Calculated results with some random noise added

[approximate HSE06] Y3Al5O12, interstitial Ta carrying total charge +5, garnet (remark: In r2SCAN a form with the displaced host atom further from the guest, or the host further rearranged, lies up to 0.5 eV below the lowest compact form): rate-limiting migration barrier (in all three dimensions) = 2.11 eV
[approximate r2SCAN] quartz-type GeO2, interstitially diffusing Cr, q = +3, unpaired electrons: 3: hopping barrier for long-range diffusion (along [0 0 1]) = 0.48 eV